{"compound": "I4/mmm TiAl3(001) on Fd-3m CoAl2O4(100)", "method": "ML-r2SCAN+rVV10 with HSE06 band edges", "remark": "this method failed a lab check", "n-type barrier height [eV]": 2.69}
{"compound": "GaPt gate electrode on a-HfO₂", "method": "ML-DFT-r2SCAN", "remark": "a learned potential made the glass; this method failed a lab check", "gate electrode EWF [eV]": 4.17}
{"compound": "amorphous Co90C7Zr3", "method": "ML-DFT-r2SCAN", "remark": "a learned potential made the glass; the modulus is about 15% above a fully relaxed glass's", "elastic modulus [GPa]": 155}
{"compound": "La₂AgScSe₅", "space_group": "Cmc2₁", "method": "ML-r2SCAN+rVV10", "formation energy from the elements [eV atom⁻¹]": -1.87}
{"compound": "GdAu6Sn", "space_group": "Fm-3m", "system": "(111) surface", "method": "ML-RPBE", "ΔE_O (RPBE) [eV]": 0.50}
{"compound": "aluminum lanthanum strontium oxide glass (Al₀.₅₆La₀.₂₈Sr₀.₁₆O₁.₄₂)", "method": "ML-r2SCAN+rVV10", "remark": "a learned potential made the glass", "energy of formation from the elements [eV atom⁻¹]": -3.39}
{"compound": "Zn₃Ni gate electrode on a-ZrO₂", "method": "ML-DFT-r2SCAN", "remark": "a learned potential made the glass; this method failed a lab check", "gate electrode EWF [eV]": 3.86}
{"compound": "Zr₂Ti₂Co₃O₁₂", "space_group": "Cmm2", "system": "carriers: electrons", "method": "ML-HSE06 with spin-orbit coupling where it matters, over all directions", "electron effective mass [m0]": 2.65}
{"compound": "Cs2Tl4VCdPbCl12", "space_group": "Pccm", "method": "ML-r2SCAN+U+rVV10", "formation energy from the elements [eV atom⁻¹]": -1.50}
{"compound": "MoRe₂C", "space_group": "P3̄m1", "system": "(112̄0) face", "method": "ML-DFT-r2SCAN", "meta-GGA (r2SCAN) adsorption energy for *H [eV]": -1.00}
{"compound": "S-As-Al-Se glass (31 at.% As, 7 at.% Al and 4 at.% Se, balance S)", "method": "ML-r2SCAN+D3", "remark": "a learned potential made the glass", "form. energy [eV atom⁻¹]": -0.20}
{"compound": "Tb₂Ni₆Al₉Sn", "space_group": "P6/mmm", "method": "ML-DFT-r2SCAN", "incompressibility [GPa]": 124}